Machine-learning estimates (not first-principles results):

ML-r²SCAN predicts that Ni2B on top of H-terminated diamond(111) has an interface energy of 1.4 J/m².